Machine-learning estimates, not calculations

The Be interstitial with a single Y atom replacing Al as its nearest neighbour in α-Al2O3 (space group R-3c) was studied in ML-predicted HSE06 (remark: shallow levels aren't counted), where its transition level above valence band (0/-1) equals 8.03 eV. Within estimated HSE06, Se on the Te site paired with a Te vacancy carrying total charge +2 in zinc-blende CdTe is found to have a migration enthalpy of 1.27 eV. Within ML-predicted HSE06, the Sr_Ga substitutional defect and a single Nb atom replacing Ga on neighbouring sites in wurtzite GaN is found to have an association energy for Nb_Ga(+1) + Sr_Ga(-1) → Nb_Ga–Sr_Ga(0) of 0.72 eV. Within ML-estimated HSE06, the V_C-K_i complex in 4H-SiC (remark: shallow levels aren't counted) is found to have a +3/+2 ionization level above the VBM of 0.84 eV. A nearest-neighbor pair of Sc in place of one Mg atom and Lu at a Mg site in rock-salt MgO was studied in ML-estimated HSE06, where its pair binding energy (Lu_Mg(+1) + Sc_Mg(+1) → Lu_Mg–Sc_Mg(+2)) equals -0.48 eV. Sn substituting for Hf and the O monovacancy side by side in ferroelectric orthorhombic HfO2 was studied in ML-estimated HSE06 (remark: shallow levels aren't counted), where its (+2/0) level measured from the valence band maximum equals 3.29 eV. Within ML-predicted HSE06, a complex of W at an Al site and an Y_Al substitution in wurtzite AlN (space group P63mc) is found to have a complex binding energy, W_Al(+3) + Y_Al(0) → W_Al–Y_Al(+3) of 0.06 eV. Within ML-HSE06, a nearest-neighbor pair of an O_In substitution and a Cd_Zn substitution in crystalline InGaZnO4, with Ga and Zn ordered in rows is found to have an equilibrium binding energy at mid-gap of 0.3 eV. Within estimated HSE06, Si on Sn's site next to interstitial Ni in tetragonal rutile SnO2 (remark: shallow levels aren't counted) is found to have a transition level above valence band (+1/0) of 2.56 eV. Within estimated HSE06, K on Zr's site next to Zn on Zr's site in zircon, ZrSiO4 (remark: shallow levels aren't counted) is found to have a -1/-2 ionization level above the VBM of 1.4 eV. Within ML-estimated HSE06, a complex of palladium replacing a silicon atom and a Cl_i interstitial in diamond cubic Si (space group Fd-3m) is found to have a stabilization energy of the pair in Pd_Si(-1) + Cl_i(+1) → Pd_Si–Cl_i(0) of 1.25 eV. A nearest-neighbor pair of a nitrogen interstitial and a Be_C substitution in C (space group Fd-3m) was studied in ML-predicted HSE06 (remark: shallow levels aren't counted), where its transition level above valence band (0/-1) equals 2.28 eV. Within ML-predicted HSE06, W on B's site next to Zr on B's site in BN (space group F-43m) is found to have a binding energy of the pair in charge state +4 of -1.63 eV. Interstitial Be next to interstitial Cu in α-quartz SiO2 was studied in ML-HSE06 (remark: shallow levels aren't counted), where its transition level above valence band (+4/+3) equals 0.5 eV. Zr(i), q = 0 in Si3N4 (space group P63/m) (β-phase) was studied in ML-r2SCAN, where its energy barrier for diffusion (excluding formation) equals 0.44 eV. Al replacing a Ga atom paired with a H interstitial in ZB GaAs was studied in ML-estimated HSE06, where its binding energy for Al_Ga(0) + H_i(-1) → Al_Ga–H_i(-1) equals 0.24 eV. A complex of one P atom in place of a host O atom and substitutional F on the O site at nearest-neighbour separation in β-Ga2O3 (space group C2/m) was studied in ML-predicted HSE06, where its binding energy (positive if they attract) (F_O(+1) + P_O(+1) → F_O–P_O(+2)) equals -0.14 eV. The Cd_La substitutional defect adjacent to the V_La defect in hexagonal La2O3 was studied in estimated HSE06, where its binding energy (positive if they attract) (between neutral defects) equals 0.86 eV. Within estimated HSE06, the first-neighbour pair formed by C substituting for Ge and one Pt atom in place of a host Ge atom in germanium (remark: shallow levels aren't counted) is found to have a E_C − ε(0/-1) of 0.26 eV. Within estimated HSE06, the Sn_W-V_W pair in tungstenite (WS2) (space group P63/mmc) (remark: shallow levels aren't counted) is found to have a -1/-2 thermodynamic level (from VBM) of 0.5 eV. Within ML-r2SCAN, S on Si moving with a neighbouring V_Si in orthorhombic NiSi is found to have a kinetic barrier to long-range diffusion of 1.53 eV.